Estimates for ideal, clean interfaces

Compound & Functional & Work of separation [J/m²] \\
\hline
Pa-3 PdSb2(110) on Pm-3n Nb3Au(110) & ML-predicted r²SCAN+rVV10 & 3.38 \\